These calculated values have been blurred a little, so none is exact

approximate HSE06 hybrid DFT run on monoclinic hafnium oxide in P2_1/c, No. 14, In–Sn complex (In_Hf–Sn_Hf) finished: pairing energy for (In_Hf-Sn_Hf)^{3-} formed from In_Hf^{-} + Sn_Hf^{2-} (positive if bound) = -0.11 eV